In place of calculations or measurements, all entries below give a machine-learned model's estimate of what the named method would yield. Some random noise has been added.

With ML-estimated hybrid DFT (HSE06), the association energy (positive means attraction) for neutral pair from neutral constituents for a defect pair of B-site Zn and B-site Zr in cubic boron arsenide is about 2.3 eV.
Within ML-estimated hybrid DFT (HSE06), the binding energy (positive if they attract) (between neutral defects) for substitutional Sn on the Hf site neighboring substitutional Br on the O site in m-HfO₂ comes to about 1.1 eV.
We report the ML-estimated hybrid DFT (HSE06) pairing energy (neutral defects, > 0 is attractive) for the beryllium–chlorine complex (Be(In)–Clᵢ) in zinc-blende InP (F-43m, cubic) as 0.9 eV.
Checked the ML-estimated hybrid DFT (HSE06) binding energy of the complex for neutral defects (energy released on pairing) for the Na(Hf)–Ti(i) complex in o-HfO2 (Pca21) and got about 7.6 eV.
Checked the ML-estimated hybrid DFT (HSE06) binding energy Eb (positive means attraction) for neutral defects for a complex of an interstitial manganese atom and nitrogen substituting for oxygen in anatase TiO2 and got 2.8 eV.
Our ML-estimated hybrid DFT (HSE06) estimate of the binding energy (positive if they attract) (between neutral defects) for Fe on Ti's site next to interstitial Li in tetragonal SrTiO3 (I4/mcm) is about 3.1 eV.
ML-estimated hybrid DFT (HSE06) | a lithium interstitial defect paired with substitutional barium on the zinc site in GaInO$_{4}$Zn (P2/m, an ordered alloy) | association energy (neutral defects, isolated defects minus complex) | 0.5 eV
Checked the ML-estimated hybrid DFT (HSE06) defect-pair binding energy (all species neutral, positive for attraction) for a defect pair in single-layer MoS$_2$ with Be occupying one Mo site next to Br at a site normally held by S and got 2.8 eV.
The entry for the (V_C–Co_i) defect complex in 3C-silicon carbide (F-43m) records the ML-estimated hybrid DFT (HSE06) association energy (neutral defects, isolated defects minus complex) as 4.4 eV.
